Estimates, from a fitted model

# ML-estimated elastic stiffness constant C12 [gigapascals]; ML-estimated bulk modulus [GPa]; ML-estimated Debye temperature [K]; ML-estimated highest Γ-point phonon frequency [cm⁻¹]; ML-estimated total thermal conductivity [W m⁻¹ K⁻¹]
rubidium silver bismuth chloride 20.9 26.8 164 280 0.433
HoAg2B2C [I4/mmm, no. 139] 101 134 324 1200 16.4
Ni0.97Au0.03 150 187 442 300 131
PbCa1.8Sr0.2F6 [I4/mmm] 46.5 72 350 390 1.65
scandium hexaboride 28.2 174 813 1300 51
Rb2Sr3 5.2 6.4 97.6 120 7.3
Tl2SiHgF7 25.7 32.8 167 730 0.62
Mg0.03B0.97C 111 188 1161 1300 56
K2AgBiCl6 21.3 25.4 169 280 0.422
Cr3SnF11 19.3 34.1 344 640 1.37
Cu0.94Au0.06 123 147 325 250 259
CdSi3 47.4 76 356 430 9.1
MnAlCr2 69 126 511 360 18.1
InAsSe4 [I-4] 5.3 20.7 162 290 1.25
Cd2Ge [Fm-3m, no. 225] 38.3 59 230 140 17.6
GeF3 13.9 24.2 248 650 2.12